Estimates for ideal, clean interfaces

compound	functional	remark	interfacial work of separation [J/m²]
AuZn (100)/CuAl (001) interface	ML-predicted r2SCAN+rVV10	-	2.77
Fm-3m Ag(111) on P63/m Si3N4(10-10)	ML-predicted r2SCAN+rVV10	this method failed a lab check: work of separation	1.57
A15 W (110)/PbCl2 (101) interface	ML-predicted r2SCAN+rVV10	this method failed a lab check: work of separation	1.58
CuAl2 (101)/Pt2Si3 (10-10) interface	ML-predicted r2SCAN+rVV10	-	2.27
Pd3Te2 (010)/AlP (110) interface	ML-predicted r2SCAN+rVV10	this method failed a lab check: work of separation	1.12
I41/amd YPO4(100) on Pnma SnS(100)	ML-predicted r2SCAN+rVV10	-	0.38
KAs (010)/CaIr2P2 (0001) interface	ML-predicted r2SCAN+rVV10	-	0.88
Cu2CdSiTe4 (001)/SrMg2As2 (10-11) interface	ML-predicted r2SCAN+rVV10	-	0.62
Ni (111)/TiGe2 (111) interface	ML-predicted r2SCAN+rVV10	-	3
P-4m2 InGaP2(100) [zincblende (110)] on I-42d CuInS2(101)	ML-predicted r2SCAN+rVV10	-	0.84
Li (100)/ScAlO3 (100) interface	ML-predicted r2SCAN+rVV10	this method failed a lab check: work of separation	1.38
Fddd TiSi2(010) on Cmc21 Si2N2O(010)	ML-predicted r2SCAN+rVV10	this method failed a lab check: work of separation	2.3
Ir2P (111)/B6P (0001) interface	ML-predicted r2SCAN+rVV10	this method failed a lab check: work of separation	3.73
RbPrSe2 (10-11)/Nd2O2Te (103) interface	ML-predicted r2SCAN+rVV10	-	0.65
BaPdS2 (110)/SrIn2O4 (100) interface	ML-predicted r2SCAN+rVV10	-	1.12
InGaAs2 (001) [zincblende (100)]/AlNbO4 (001) interface	ML-predicted r2SCAN+rVV10	-	0.49
Pm-3m VIr3(111) on P2/c InNbO4(010)	ML-predicted r2SCAN+rVV10	this method failed a lab check: work of separation	1.93
NiSb2 (010)/ScGe2 (010) interface	ML-predicted r2SCAN+rVV10	-	1.76
V3Ge (110)/Ca3AsN (100) interface	ML-predicted r2SCAN+rVV10	this method failed a lab check: work of separation	2.64
Fm-3m Co2MnGa(110) on I-42d CuInS2(101)	ML-predicted r2SCAN+rVV10	this method failed a lab check: work of separation	1.73
R32 Ni3S2(21-31) on P63/mmc WSe2(0001)	ML-predicted r2SCAN+rVV10	this method failed a lab check: work of separation	0.3
ZrOS (100)/GaAs (100) interface	ML-predicted r2SCAN+rVV10	-	2.17
NbFeSb (110)/ScAlN2 (010) [wurtzite (10-10)] interface	ML-predicted r2SCAN+rVV10	-	2.09
Ti2Se (110)/Ru (10-10) interface	ML-predicted r2SCAN+rVV10	-	4.68